These calculated values have been blurred a little, so none is exact.

We consider Ti in hcp Co at 600 K, for which the approximate r2SCAN meta-GGA solute segregation energy at the strongest trapping site is about -0.6 eV.
The approximate r2SCAN meta-GGA result for the solute segregation energy at the strongest trapping site of Ru in the Cu matrix (T = 600 K) is -0.34 eV.
Density functional theory with approximate r2SCAN meta-GGA puts the solute segregation energy at the strongest trapping site for Pd in the Ni matrix (T = 550 K) at -0.85 eV.
We consider W in the Cu matrix (T = 400 K), for which the approximate r2SCAN meta-GGA solute segregation energy at the strongest trapping site is -0.60 eV.
Question: For In in the Au matrix (T = 550 K), what is the solute segregation energy at the strongest trapping site in approximate r2SCAN meta-GGA? Answer: -0.03 eV.
